compound  space group  functional  largest longitudinal e [C/m²]
triclinic NiFe2(P2O7)2  P1  ML-r²SCAN+U and HSE06  0.24
triclinic SrCa4SnBiSe8  P1  ML-r²SCAN+rVV10 and r²SCAN  0.86
tetragonal HfTiCr3BiB4O16  I-4  ML-r²SCAN+U and HSE06  0.36
monoclinic nickel molybdenum oxide Ni5Mo2O10  Cc  ML-r²SCAN+U and PBEsol+U  0.57
monoclinic Ag2SrSiSe3O  Cm  ML-r²SCAN+rVV10 and r²SCAN  0.37
orthorhombic Sc3SO6  Cmc21  ML-r²SCAN and HSE06  0.74
Y3Au3Sb4  I-43d  ML-r2SCAN  1.03
hexagonal rhodium gold chromium oxide RhAuCr2O4  P-6m2  ML-r2SCAN  0.07
rhombohedral barium molybdenum tungsten oxide BaMo2WO9  R3  ML-r2SCAN  0.93
CdAsP  I212121  ML-r2SCAN  0.13
TiMn2O4  P4122  ML-r2SCAN  0.04
Ba2Ca2BiRhSe  I4mm  ML-r²SCAN+rVV10 and r²SCAN  0.16
monoclinic Ba3Zn2TeSe7  Cm  ML-r2SCAN  0.50
POF3  P1  ML-r²SCAN+rVV10 and r²SCAN  0.15
tetragonal potassium calcium hafnium fluoride K2CaHfF8  I-4  ML-r2SCAN  0.10
trigonal LaIrAsO6  P312  ML-PBEsol+U  0.29